TiTa3C2(10-10) slab (P63/mmc) by ML-r²SCAN -> tensile surface stress τ averaged over in-plane directions 2.0 N/m
ZnCu3Sr3(010) slab (Cmcm) by ML-r²SCAN -> tensile surface stress τ averaged over in-plane directions 0.8 N/m
Bi2RhCa3(001) slab (Pnma) by ML-r²SCAN -> tensile surface stress τ averaged over in-plane directions 0.3 N/m
In4Y3(011) slab (Immm) by ML-r²SCAN -> tensile surface stress τ averaged over in-plane directions 0.8 N/m
Sn2VTh(010) slab (Cmcm) by ML-r²SCAN -> tensile surface stress τ averaged over in-plane directions 1.4 N/m
Al2SrSb2(0001) slab (R-3m) by ML-r2SCAN+rVV10 -> tensile surface stress τ averaged over in-plane directions 0.2 N/m
InLa2Sb2(10-13) slab (P63mc) by ML-r2SCAN+rVV10 -> tensile surface stress τ averaged over in-plane directions 0.6 N/m
TiC(010) slab (Cmcm) by ML-r²SCAN -> tensile surface stress τ averaged over in-plane directions 2.2 N/m
InAgS2(102) slab (I-42d) by ML-r2SCAN+rVV10 -> tensile surface stress τ averaged over in-plane directions 0.2 N/m
Ba5B2Bi2(100) slab (Cmce) by ML-r2SCAN+rVV10 -> tensile surface stress τ averaged over in-plane directions 0.3 N/m
NiZr2Mg(101) slab (P4/mmm) by ML-r²SCAN -> tensile surface stress τ averaged over in-plane directions 1.5 N/m
ULiO3Cl(103) slab (Imma) by ML-r²SCAN -> tensile surface stress τ averaged over in-plane directions 0.3 N/m